# Surrogate-model predictions for possibly hypothetical materials

When the (100) surface of ZrGe2O6 [C2/c] is calculated with ML-r2SCAN, the VBM depth below vacuum is 8.30 eV. We ran ML-r2SCAN on Si-Te-Se-S glass (24 at.% Te, 20 at.% Se and 10 at.% S, balance Si) (remark: a learned potential made the glass) and found that its static dielectric constant is 8.7. When As$_{3}$BiO$_{6}$ [#147] is calculated with ML-HSE06, the optical dielectric constant is 3.94. We ran ML-r2SCAN on Ba$_{3}$F$_{9}$O$_{12}$RaTa$_{5}$ [#4] and found that its r2SCAN-calculated ε$_{inf}$ is 3.39. When AlBaSbSe$_{2}$Te$_{2}$ [#64] is calculated with ML-HSE06, the optical dielectric constant is 8.5. We ran ML-r2SCAN on a neutral O vacancy in BiLaO$_{3}$ [#54] (O-rich) and found that its formation enthalpy is 3.76 eV. When the FeGe/4H-SiC(0001) interface is calculated with ML-r2SCAN, the interface energy E$_{int}$ is 2.21 J/m^2. We ran ML-HSEsol on Ca2ZnS2I2 [C2/m] and found that its ε(0) is 9.2.